{"compound": "cubic EuCu2", "space_group": "Fd-3m", "method": "ML-PBEsol", "formation energy per atom [eV/atom]": -0.1}
{"compound": "ScPd2GeSi", "space_group": "P4/nmm", "method": "ML-r²SCAN", "formation energy per atom [eV/atom]": -0.7}
{"compound": "rhombohedral BaLa2Mn3O9", "space_group": "R-3m", "method": "ML-r2SCAN+U", "formation energy per atom [eV/atom]": -2.9}
{"compound": "triclinic Sr6In6SiGeTe8S8", "space_group": "P1", "method": "ML-r2SCAN+rVV10", "formation energy per atom [eV/atom]": -1.2}